BaNpP2O8 (C2/c) was studied in ML-r2SCAN, where its effective mass of a hole (m*h) equals 27.1 mₑ.
Pb2Re6S11 (R-3c) was studied in ML-r2SCAN, where its effective mass of a hole (m*h) equals 1.27 mₑ.
Within ML-r2SCAN+rVV10, AgFeSc7Cs4Br18 (P-1) is found to have an effective mass of a hole (m*h) of 11.0 mₑ.
V5BaO12 (P1) was studied in ML-r2SCAN+U, where its effective mass of a hole (m*h) equals 8.7 mₑ.
Within ML-r2SCAN, sodium tetrahydrogallate (NaGaH4) (Cmcm) is found to have an effective mass of a hole (m*h) of 1.58 mₑ.
Within ML-r2SCAN+U, Li2Co(CrO4)2·2H2O (P-1) is found to have an effective mass of a hole (m*h) of 7.8 mₑ.
tribarium phosphate (Ba3(PO4)2) (P21/c) was studied in ML-r2SCAN, where its effective mass of a hole (m*h) equals 10.1 mₑ.
Within ML-r2SCAN, MoNb6TiO20 (Pm) is found to have an effective mass of a hole (m*h) of 3.9 mₑ.
Within ML-r2SCAN+rVV10, C6H15ClN2O (P21) is found to have an effective mass of a hole (m*h) of 10.8 mₑ.
C8H8S8O7 (P-1) was studied in ML-r2SCAN+rVV10, where its effective mass of a hole (m*h) equals 6.7 mₑ.
Within ML-HSE06 with spin-orbit coupling where it matters, averaged at 300 K, over all directions, Zn2Be2Mn2MgSe7 (P-4) is found to have an avg. mh* at the HSE06 level of 1.19 mₑ.
Li2V3Se4 (P-3m1) was studied in ML-r2SCAN, where its effective mass of a hole (m*h) equals 4.6 mₑ.
SnMg3O5 (C2/m) was studied in ML-r2SCAN, where its effective mass of a hole (m*h) equals 2.84 mₑ.
C12H12CdI2N2 (C2/c) was studied in ML-r2SCAN+rVV10, where its effective mass of a hole (m*h) equals 3.8 mₑ.
Within ML-r2SCAN, C18H10FeN4 (P-1) is found to have an effective mass of a hole (m*h) of 13.7 mₑ.
CrMgLa2O6 (R-3) was studied in ML-r2SCAN+U, where its effective mass of a hole (m*h) equals 5.3 mₑ.